Task: estimate the ML-r²SCAN result for AlBiTi4 (C2/m).
Answer: density of states at the Fermi energy 0.68 per eV per atom

Task: estimate the ML-r²SCAN result for Zr3VIr12 (P4/mmm).
Answer: density of states at the Fermi energy 0.546 per eV per atom